Estimated by a model fitted to DFT

wurtzite GaN, nearest-neighbour configuration of one F atom in an interstitial position and Sr occupying one Ga site; ML-estimated HSE06; charge-neutral pair binding energy 1.4 eV
3C-SiC (F-43m), complex of a single Be atom replacing Si and substitutional Cl on the C site at nearest-neighbour separation; surrogate HSE06; binding energy associated with Be_Si(-2) + Cl_C(+1) → Be_Si–Cl_C(-1) 3.13 eV
θ-Al2O3, nickel in place of one aluminum atom next to an extra, interstitial chlorine atom; surrogate HSE06; binding energy for all-neutral constituents 2.06 eV
silicon, nearest-neighbor pair of interstitial Cr and Sb replacing a Si atom; estimated HSE06; binding energy of the complex formed via Sb_Si(+1) + Cr_i(+1) → Sb_Si–Cr_i(+2) -0.36 eV
beta-Ga2O3, Ge on Ga's site next to interstitial Cr; ML-predicted HSE06; binding energy of the +4 complex -1.15 eV
polar orthorhombic HfO2, 1NN complex of substitutional Zr on the Hf site with the Mn-on-Hf substitution; ML-HSE06; binding energy (positive if they attract) (Mn_Hf(-3) + Zr_Hf(0) → Mn_Hf–Zr_Hf(-3)) 0.1 eV
diamond-cubic Ge, nitrogen replacing a germanium atom next to a fluorine interstitial; ML-predicted HSE06; binding energy (attraction positive) for N_Ge(+1) + F_i(-1) → N_Ge–F_i(0) 1.13 eV
monoclinic ZrO2 (P21/c), interstitial N atom and Cl at an interstitial site on neighbouring sites; ML-predicted HSE06; complex binding energy, Cl_i(0) + N_i(-2) → Cl_i–N_i(-2) 0.56 eV
cubic BN, one C atom in place of a host N atom paired with a single Ba atom replacing B at nearest-neighbour distance; estimated HSE06; charge-conserving binding energy for Ba_B(-1) + C_N(-1) → Ba_B–C_N(-2) -1.49 eV
wurtzite AlN (P63mc), 1NN complex of the S-on-N substitution with a single Fe atom replacing Al; estimated HSE06; binding energy with the Fermi level at the conduction band's bottom 0.93 eV